- Ca3Sc4Al2ZnPt3Au2 [R3m]: ML-r2SCAN meta-GGA plasma frequency 2.8 eV
- Np₂Tl₃O₇ [#139]: ML-HSE06 hybrid DFT estimated band gap 2.5 eV
- calcium pyroarsenate (Ca₂As₂O₇) [#12], (110) face: an ML model of the study of adsorption in HSE06+D4 (starting from r2SCAN's structures) adsorption energy of H by HSE06+D4 0.8 eV
- Sr2HTe2O6Cl [Pca21]: ML-r2SCAN meta-GGA electron effective mass 1.4 m_e
- amorphous Ta60Al40 oxide: ML-r2SCAN with HSE06's shift (remark: a learned potential made the glass; this method failed a lab check) estimated Tauc gap 4.8 eV
- C₇H₆Br₂S₃ [#14]: ML-r2SCAN+rVV10 electron effective mass 4 m_e
- MgInGaTe4 [I-4], (103) surface: ML-r2SCAN+rVV10 surface energy 0.5 J/m2
- Ba3Cu2AgB3S9 [C2/m]: ML-r2SCAN meta-GGA bulk modulus 41 GPa